Estimated by a model fitted to DFT

{"compound": "monoclinic HfO₂", "space_group": "#14", "system": "Na–Sn defect pair (Na_Hf–Sn_Hf)", "method": "ML-estimated HSE06", "pair binding energy (positive if bound) for n-type limit, EF = Ec [eV]": -0.96}
{"compound": "zincblende SiC", "system": "O–Ru defect pair (O_Si–Ru_Si)", "method": "ML-estimated HSE06", "pair binding energy (positive if bound) for p-type limit, EF = Ev [eV]": -1.21}
{"compound": "monoclinic ZrO₂", "system": "diffusion of interstitial Cu, net charge 0", "method": "surrogate r2SCAN", "migration barrier [eV]": 1.81}